Wherever a method is named below, the value is a machine-learned estimate of what it would give, not a calculation or measurement. Some random noise has been added.

The table lists the ML-estimated r²SCAN minimum segregation energy (interface minus semiconductor interior, at the most favourable site) for the Te_Ge substitutional defect placed at the Lu3Si5-on-Ge(001) interface (remark: an idealized interface) as -2.4 eV.
The ML-estimated r²SCAN functional places the dopant segregation energy (best interface site relative to the semiconductor interior, negative if the interface is preferred) for the Zn_Si substitutional defect at the interface of TaGe2 on Si(110) (remark: an idealized interface) at -2.1 eV.
For reference, the ML-estimated r²SCAN interface segregation energy (referenced to the dopant inside the semiconductor, negative if the best interface site attracts it) for the Mg2La/Si(111) interface with a single antimony atom replacing Si (remark: an idealized interface) is -1.6 eV.
At the ML-estimated r²SCAN level, the segregation energy for sodium at an interstitial site at the boundary between Ge(110) and a film of RhSi (remark: an idealized interface) is -1.1 eV.
We consider nitrogen occupying one Si site at an interface site in the ZrNi3/Si(001) stack (remark: an idealized interface), for which the ML-estimated r²SCAN segregation energy (final minus initial energy as the dopant leaves the semiconductor interior for the best interface site) is -2.64 eV.
With exchange and correlation described by ML-estimated r²SCAN, the segregation energy (negative when the best interface site is more stable than a site inside the semiconductor) for an extra tungsten atom between lattice sites at the interface of Tl (hcp) on Si(001) (remark: an idealized interface) is about -0.7 eV.
Checked the ML-estimated r²SCAN segregation energy (dopant energy at the best interface site minus that inside the semiconductor) for one aluminum atom in place of a host Si atom at an interface site in the ZrGe2 (C49)/SiGe(110) stack (remark: an idealized interface) and got -0.5 eV.
This section concerns VN (rock salt) on Si(110) with substitutional sulfur at the interface (remark: an idealized interface), whose segregation energy (dopant energy at the best interface site minus that inside the semiconductor) in ML-estimated r²SCAN is -2.1 eV.
Note on the zinc-on-Si substitution located at the SiGe(001)/In boundary (remark: an idealized interface): energy of segregation (dopant at the optimal interface site minus dopant in the semiconductor) with ML-estimated r²SCAN is -0.42 eV.
